Sn₄CuV (space group No. 124), tin–copper anti-site defect pair, charge: 0 / ML-r²SCAN / formation energy of a close antisite pair: 1.43 eV
ZnCuO₂ (space group No. 115), (112) slab, from the bulk band edges / ML-r²SCAN / E_vac − E_VBM: 5.49 eV
ZrNi₂O₄ (space group No. 55) / ML-r2SCAN, quasi-harmonic to first order / r²SCAN orientation-averaged coefficient of linear thermal expansion at 300 K: 9.3 10⁻⁶/K
MnCu₂RbCl₈ (space group No. 2), at T = 300 K / ML-r2SCAN+U / lattice contribution to thermal conductivity in the isotopically pure limit: 0.68 W m-1 K-1
amorphous Y47Ta37Si16 oxide / ML-r²SCAN (remark: a learned potential made the glass) / predicted band gap Eg including band-tail states: 4.04 eV
crystalline Hf₃Cu/a-HfO₂ stack / ML-r²SCAN (remark: a learned potential made the glass; this method failed a lab check) / effective work function of the metal on the dielectric: 3.56 eV
Ga₂ZnS₄ (space group No. 122) / ML-r²SCAN / elastic shear modulus: 33.0 GPa
SnCo₂ (space group No. 62), (210) slab / ML-RPBE / DFT-RPBE adsorption energy E_ads of C: 1.84 eV